Output of a DFT surrogate for known or invented materials

1. orthorhombic RbEuF4 (Pnma): ML-r2SCAN meta-GGA bulk modulus 61 GPa
2. Hf2Sc (P42/mnm), (221) surface: ML-r2SCAN meta-GGA work function Φ 3.52 eV
3. orthorhombic Hf9Zr6Si3Ni2C5 (Pmm2): ML-r2SCAN meta-GGA bulk modulus 159 GPa
4. YAuIn (P-62m), (10-10) surface: ML-r2SCAN meta-GGA surface energy 1.30 J/m2
5. (113)-oriented tetragonal LaIrGe surface (P4/nmm): ML-r2SCAN+rVV10 surface energy 1.27 J/m2
6. Ba7Al3Bi2AsP5 (C2): ML-HSE06 hybrid DFT estimated bandgap 0.00 eV
7. trigonal HfNb3Pb2C2 (P3m1): ML-r2SCAN meta-GGA heat of formation -0.45 eV per atom
8. Si0.125Ge0.875/Zn0.0625Mg0.9375S heterojunction grown on Si0.75Ge0.25(001): ML-HSE06 + SOC (remark: this method failed a lab check) valence-band offset (Si0.125Ge0.875 minus Zn0.0625Mg0.9375S) 2.54 eV
9. orthorhombic Ir2Si(001) contact on orthorhombic Te2SO7(010): ML-r2SCAN+rVV10 with HSE06 band edges (remark: this method failed a lab check) φBn 1.01 eV
10. Mo(110) on O-ended PdCoO2(0001) (delafossite structure): ML-r2SCAN+rVV10 (remark: this method failed a lab check) work of separation 4.39 J/m2
11. amorphous Ti82Ge18 oxynitride with 50% N: ML-r2SCAN with HSE06's shift (remark: a learned potential made the glass; this method failed a lab check) estimated Tauc band gap 2.94 eV
12. I-4 ZnIn2Se4(100) on Ia-3 Lu2O3(110): ML-r2SCAN+rVV10 with HSE06 band edges valence-band offset (ZnIn2Se4 minus Lu2O3) 0.29 eV
13. tetragonal Co3FIn2 (P4/mmm), Co_i diffusion, path: the easiest: ML-r2SCAN on a learned potential's paths migration energy ΔEm 0.70 eV
14. glassy AlSiLaOxNy (Al:Si:La = 50:45:5, O:N = 85:15): ML-r2SCAN meta-GGA (remark: a learned potential made the glass) formation energy per atom (ΔEf) -2.74 eV per atom
15. hexagonal K2Hf5P7Pd10Pt9 (P-6): ML-r2SCAN meta-GGA plasma frequency 2.10 eV
16. trigonal Fe3Co5Si (P31m), neutral Fe vacancy defect (v_Fe), Fe-rich: ML-r2SCAN meta-GGA ΔEf 1.45 eV
17. Au5Ni (Cmmm): ML-r2SCAN meta-GGA heat of formation 0.08 eV per atom
18. monoclinic YIn2AlSe6 (C2/c): ML-r2SCAN+rVV10 effective hole mass 1.06 mₑ
19. monoclinic AgSbGe2O6 (C2/c): ML-r2SCAN+U me* 1.21 mₑ
20. monoclinic Cd2(AsO4)F (C2/c): ML-r2SCAN meta-GGA me* 0.32 mₑ
21. orthorhombic Sr5Y2O8 (Cmcm): ML-HSE06 hybrid DFT static dielectric constant ε0 17.1
22. (001)-oriented tetragonal Zr2ScTaTi2N2 surface (I4/mmm): ML-r2SCAN meta-GGA surface energy 1.71 J/m2
23. LuTa3Co13Si7Rh3 (I4/mmm): ML-r2SCAN meta-GGA estimated bandgap 0.00 eV
24. ZrIr3/CdTe(110): ML-r2SCAN with HSE06 band edges (remark: this method failed a lab check) φBn 0.08 eV